Approximate values: calculated results with some random noise added.

Next is an a-Al0.7Ta0.3O1.54N0.17 gate dielectric on 4H-SiC (remark: a learned potential made the glass; this method failed a lab check: barrier for electrons), where approximate r²SCAN with hybrid band edges puts the electron barrier at 0.48 eV.
For cadmium sitting on aluminum or gallium sites where the Al0.25Ga0.75N layer meets the underlying GaN(0001) (2.85·10¹⁴ at./cm²), we find the approximate r²SCAN segregation energy (from the interior of GaN) to be 0.0 eV.
Question: For Cl (interstitial) at the boundary between the Si0.75Ge0.25 layer and the underlying Si(110) (1.19·10¹⁴ at./cm²) (remark: the alloy is an ordered stand-in), what is the segregation energy (from the interior of Si0.75Ge0.25) in approximate r²SCAN? Answer: about 0.04 eV.
We report the approximate r²SCAN+rVV10 with HSE06 band edges electron barrier from the lower sheet into the upper for a bilayer with SrFI on top of PtS2 as 2.64 eV.
Going by approximate r²SCAN, the binding energy (positive if they attract) (C_O(+4) + Mg_Zr(-2) → C_O–Mg_Zr(+2)) for C on O's site next to Mg on Zr's site in monoclinic ZrO2 (P21/c) (remark: the host may rearrange around C_O(+4)) should be 3.1 eV.
Here the hole barrier from the lower sheet into the upper for a bilayer with PbFI on top of WSi2N4 (remark: this method failed a lab check: barrier for holes) is given by approximate r²SCAN+rVV10 with HSE06 band edges as 1.1 eV.
Within the approximate HSE approximation, the transition level below conduction band (+5/+3) for the C_O-H_i associate in alpha-aluminum oxide (R-3c) (remark: C_O–H_i(+5) may not be converged; the host may rearrange around C_O–H_i(+5)) takes the value 6.69 eV.
Evaluating the electron barrier for Ni on BP(001) (remark: this method failed a lab check: a barrier's change between two contacts on one III–V crystal; this method failed a lab check: a barrier's change between two nitrides or other such compounds on Si or Ge) with approximate r²SCAN with HSE06 band edges gives about 1.05 eV.
When the B_Si-F_i associate in 4H-silicon carbide (remark: B_Si–F_i can rearrange into a lower defect) is treated with approximate HSE, the metastable transition level below conduction band (0/-1) is 0.41 eV.
Modelling the junction between AlAs1−xSbx (x = 0.9375) and InAs1−xSbx (x = 0.3125) on InAs(001) (remark: a layer has next to no gap) with approximate HSE06 + SOC, one finds that the electron barrier from the first layer into the second is -1.32 eV.
Here the segregation energy (from the interior of In0.5Ga0.5As) for interstitial Cu at the In0.5Ga0.5As/InP(001) interface (1.43·10¹⁴ at./cm²) is given by approximate HSE as 0.10 eV.
